Estimated by a model fitted to DFT

Mg2Ge(111)/KBrO3(11-20) stack; ML-predicted r2SCAN+rVV10; work of separation per unit area: 0.91 J m⁻²